Ba8Zn3InCu2Pd2 in P-3m1 by ML-r2SCAN+rVV10 → bulk modulus B0 22 GPa
hexagonal BeO(10-10) on hexagonal Ca(10-11), coincidence cell 3 by ML-r2SCAN+rVV10 (remark: this method failed a lab check) → work of separation (WoS) 1.2 J/m2
SnMgP2 in No. 122, paired Mg-on-Sn and Sn-on-Mg antisites, charge: 0 by ML-DFT (r2SCAN) → close anti-site pair energy 1.2 eV
LuAgCs2Cl6 in No. 225 by ML-r2SCAN+rVV10 → estimated Eg 4.4 eV
β-(AlxGa1−x)2O3 (x = 0.25)–β-Al1.25In0.5Ga0.25O3 heterointerface, strained to β-Al0.5Ga1.5O3 (−201) by an ML model of a dielectric-dependent hybrid with spin–orbit coupling (remark: this method failed a lab check) → valence band discontinuity ΔEv (positive if higher in β-Al0.5Ga1.5O3) -0.2 eV
BL PtTe by ML-r2SCAN+rVV10 (remark: this method failed a lab check) → reversible work of separation per unit interface area 0.71 J/m2
NpZnO4(20-1) in No. 4 by ML-RPBE → Ead of C using RPBE 4.3 eV
Pt3Sn(111) on YAlO3(001) (orthorhombic perovskite structure) by ML-r2SCAN+rVV10 (remark: this method failed a lab check) → interfacial cleavage energy 1.3 J/m2
NaSbO3/La0.5Y0.5ScO3 on GdScO3(001) by an ML model of a dielectric-dependent hybrid with spin–orbit coupling (remark: this method failed a lab check) → valence band discontinuity ΔEv (positive if higher in NaSbO3) -0.7 eV
a-Sr24.3Si20.7O33.5N21.4 by ML-DFT (r2SCAN) (remark: a learned potential made the glass) → ΔEf -2.4 eV atom⁻¹
Mg3CdSe4 in Pmn21, temperature: 300 by ML-DFT (r2SCAN) → direction-averaged phonon thermal conductivity of the isotopically pure crystal at room temperature from the Boltzmann transport equation with r2SCAN 7 W/(m K)
Ti3Nd2BaO10 in No. 63, at 300 kelvin by ML-DFT (r2SCAN) → phonon thermal conductivity of the isotopically pure crystal 2.7 W/(m K)